ML estimates for real and hypothetical materials

La4Sc3SnSbO18 [#8], (010)-oriented surface, from the bulk band edges
functional: ML-r²SCAN
ionization potential: 5.35 eV

LaBiTe3 [Cmcm], (111) surface, from the bulk band edges
functional: ML-HSE06
ionization potential: 5.15 eV

BeP2 [P21], (111) surface, from the bulk band edges
functional: ML-HSE06
ionization potential: 5.73 eV

Na2LiCa2F7 [P-421m], (100) surface, from the bulk band edges
functional: ML-HSE06
ionization potential: 9.01 eV

NaZnInF4 [P21/m], (013) surface, from the bulk band edges
functional: ML-HSE06
ionization potential: 5.73 eV

LiTlI4 [#14], (001)-oriented surface, from the bulk band edges
functional: ML-r²SCAN+rVV10
ionization potential: 6.57 eV

AmS2O9 [P-1], (001) surface, from the bulk band edges
functional: ML-r²SCAN+U
ionization potential: 9.03 eV

ZnTe [#186], (11-20)-oriented surface, from the bulk band edges
functional: ML-r²SCAN+rVV10
ionization potential: 5.33 eV